* cubic Fe4TeSe3 (P-43m, No. 215), Se vacancy, defect formation energy minimized over growth conditions: ML-r2SCAN+rVV10 with HSE06 band edges (remark: further charges may be stable) E_form at the VBM (q = +2) 1.88 eV